Estimates, from a fitted model

# ML-estimated band-gap energy [electron volts]; ML-estimated thermal conductivity κ [W/(cm K)]; ML-estimated melting point [K]
Eu$_{2}$HfS$_{5}$ | 1.41 0.0154 1779
CaO$_{4}$Sm$_{2}$ | 5.16 0.0225 2355
Cs$_{2}$Se$_{0.5}$S$_{0.5}$O$_{4}$ | 5.56 0.0072 897